Estimated by a model fitted to DFT

carbon (C) (Fd-3m), Ni on a lattice site next to a H interstitial defect | ML-HSE06 | Eb (Ni_C (q = -1) + H_i (q = 0) ⇌ (Ni_C–H_i) (q = -1), positive = bound): 2.45 eV
diamond cubic silicon, F on a lattice site next to a N interstitial defect | ML-predicted HSE06 | Eb (F_Si (q = +1) + N_i (q = 0) ⇌ (F_Si–N_i) (q = +1), positive = bound): 2.89 eV
hexagonal boron nitride, P incorporated on the B sublattice next to Zr incorporated on the B sublattice | ML-HSE06 | Eb (P_B (q = 0) + Zr_B (q = -1) ⇌ (P_B–Zr_B) (q = -1), positive = bound): 1.52 eV
zircon-type ZrSiO4, S incorporated on the O sublattice next to a Cl interstitial defect | ML-estimated HSE06 | Eb (neutral pair from neutral constituents, positive = bound): 0.45 eV
monoclinic hafnium oxide, O monovacancy next to a N interstitial defect | ML-estimated HSE06 | Eb (V_O (q = +2) + N_i (q = +3) ⇌ (V_O–N_i) (q = +5), positive = bound): -0.52 eV
wurtzite BeO (P63mc), Si on O's site next to Sr on Be's site | ML-HSE06 | Eb (Si_O (q = -2) + Sr_Be (q = 0) ⇌ (Si_O–Sr_Be) (q = -2), positive = bound): 1.25 eV
4H-silicon carbide, Au incorporated on the C sublattice next to a C monovacancy | estimated HSE06 | Eb (Fermi level at the valence band maximum, positive = bound): 0.84 eV
monoclinic zirconia, Cl incorporated on the O sublattice next to Nb incorporated on the Zr sublattice | ML-predicted HSE06 | Eb (neutral pair from neutral constituents, positive = bound): 1.07 eV
hafnon (hafnium silicate), Ga incorporated on the Hf sublattice next to a Mn interstitial defect | estimated HSE06 | Eb (Ga_Hf (q = -1) + Mn_i (q = +1) ⇌ (Ga_Hf–Mn_i) (q = 0), positive = bound): 1.38 eV
anatase TiO2 (I41/amd), Ag on Ti's site next to interstitial Ni | ML-HSE06 | Eb (Ag_Ti (q = +1) + Ni_i (q = +2) ⇌ (Ag_Ti–Ni_i) (q = +3), positive = bound): 0.24 eV
bixbyite In2O3 (Ia-3), Sb on In's site next to W on In's site | ML-predicted HSE06 | Eb (Sb_In (q = +2) + W_In (q = +3) + 2 e⁻ ⇌ (Sb_In–W_In) (q = +3), positive = bound): -0.86 eV
2H-molybdenum disulfide, Fe incorporated on the Mo sublattice next to Na incorporated on the Mo sublattice | ML-predicted HSE06 | Eb (Fe_Mo (q = 0) + Na_Mo (q = -3) ⇌ (Fe_Mo–Na_Mo) (q = -3), positive = bound): -0.06 eV